Estimated by a model fitted to DFT

estimated r²SCAN+rVV10 predicts that hexagonal InGaO3(10-12) with a NaCl-type LaBi(100) overlayer (remark: this method failed a lab check: work of separation) has an ideal work of separation of 1.32 J m⁻². estimated r²SCAN+rVV10 predicts that P4/mmm MnPd(001) on I-42d CuInSe2(101) (remark: this method failed a lab check: work of separation) has an ideal work of separation of 1.97 J m⁻².